# Predictions of a model fitted to DFT for materials that may not exist (not calculations)

Compound  Symmetry  Case  Theory  E_surf [J m-2]
YPt4In6  I-42m  (100) surface  ML-r²SCAN  1.11